At the ML-hybrid DFT (HSE06) level, Ba$_2$AgReO$_6$ (P2$_1$/c) shows an estimated band gap of 2.3 eV.
According to ML-hybrid DFT (HSE06), ordered Cs$_{2.5}$Na$_{0.5}$N (P6$_3$/mmc) has an estimated band gap of 0.1 eV.
According to ML-hybrid DFT (HSE06), SrMn3(CO3)4 (R32) has an estimated band gap of 5.3 eV.
At the ML-DD-RSH-CAM with spin-orbit coupling level, Li$_4$SnOsO$_6$ (C2) shows an estimated band gap of 2.7 eV.
According to ML-hybrid DFT (HSE06), MgTa$_8$Zn$_7$O$_{28}$ (P-4) has an estimated band gap of 5.0 eV.
According to ML-hybrid DFT (HSE06), SrCa$_3$Ir$_2$O$_8$ (Iba2) has an estimated band gap of 0.1 eV.
According to ML-HSE06+D3, RuH (F-43m) has an estimated band gap of 0.0 eV.
At the ML-hybrid DFT (HSE06) level, NaNb$_2$V$_2$N$_7$ (P1) shows an estimated band gap of 1.7 eV.
According to ML-hybrid DFT (HSE06), Ca$_4$As$_2$Se (Fd-3m) has an estimated band gap of 2.1 eV.
According to ML-GW (G0W0 from r2SCAN), RbAuO$_2$ (Cmcm) has an estimated band gap of 4.0 eV.
At the ML-hybrid DFT (HSE06) level, ScSnF$_5$ (Immm) shows an estimated band gap of 4.6 eV.
According to ML-hybrid DFT (HSE06), Tm4GeSe3 (I4/mmm) (remark: 4f levels left out) has an estimated band gap of 0.0 eV.